formula	symmetry	method	ε(0)
AlLi5H2F6	Pccm	ML-r²SCAN	6.6